Estimated by a model fitted to DFT

{"formula": "L12 Ni₃Si(100) on a tetragonal ZrO₂(001) substrate", "xc": "ML-predicted r2SCAN+rVV10", "remark": "this method failed a lab check: work of separation", "interface separation energy [J/m²]": 2.06}
{"formula": "Fm-3m LaBi(100) on F-43m InSb(100)", "xc": "ML-predicted r2SCAN+rVV10", "remark": "this method failed a lab check: work of separation", "interface separation energy [J/m²]": 0.99}
{"formula": "I41/amd Mo2N(101) on Im-3m Ta(110)", "xc": "ML-predicted r2SCAN+rVV10", "interface separation energy [J/m²]": 4.72}
{"formula": "tetragonal Zr₂Ni(101) on a cubic ZrN(100) substrate", "xc": "ML-predicted r2SCAN+rVV10", "interface separation energy [J/m²]": 2.87}
{"formula": "I4/mmm Ca4Bi2O(001) on P63mc MgTe(10-10)", "xc": "ML-predicted r2SCAN+rVV10", "interface separation energy [J/m²]": 0.54}
{"formula": "monoclinic LuTaO₄(010) on a cubic ZnS(111)A substrate", "xc": "ML-predicted r2SCAN+rVV10", "interface separation energy [J/m²]": 0.41}
{"formula": "R-3m Bi2Te2S(0001) on R-3m RbNdS2(10-11)", "xc": "ML-predicted r2SCAN+rVV10", "interface separation energy [J/m²]": 0.21}
{"formula": "hexagonal Ba₄Ta₂O₉(0001) on an ilmenite-type CaSnO₃(011̄2) substrate", "xc": "ML-predicted r2SCAN+rVV10", "interface separation energy [J/m²]": 1.05}
{"formula": "cubic Ca(100) on a cubic Nb₃Sn(100) substrate", "xc": "ML-predicted r2SCAN+rVV10", "interface separation energy [J/m²]": 1.92}
{"formula": "hexagonal ScB₂(0001) on a cubic ZrRh₃(111) substrate", "xc": "ML-predicted r2SCAN+rVV10", "interface separation energy [J/m²]": 5.58}
{"formula": "B2 VTc(110) on a hexagonal Na₃As(0001) substrate", "xc": "ML-predicted r2SCAN+rVV10", "remark": "this method failed a lab check: work of separation", "interface separation energy [J/m²]": 1.16}
{"formula": "Pnma NiSi(111) on Pm-3m TmMg(110)", "xc": "ML-predicted r2SCAN+rVV10", "interface separation energy [J/m²]": 3.37}
{"formula": "trigonal MgCl₂(0001) on an orthorhombic Ag₂O₃(010) substrate", "xc": "ML-predicted r2SCAN+rVV10", "interface separation energy [J/m²]": 0.31}
{"formula": "interface between La(111) and InTaO₄(010)", "xc": "ML-predicted r2SCAN+rVV10", "remark": "this method failed a lab check: a work of adhesion's change between two substrates", "work of interfacial separation per unit area [J/m²]": 2.77}
{"formula": "orthorhombic Ru₂Si(100) on a cubic GaAs(110) substrate", "xc": "ML-predicted r2SCAN+rVV10", "remark": "this method failed a lab check: work of separation", "interface separation energy [J/m²]": 2.94}
{"formula": "tetragonal MnAl(001) on a rutile RuO₂(100) substrate", "xc": "ML-predicted r2SCAN+rVV10", "interface separation energy [J/m²]": 4.32}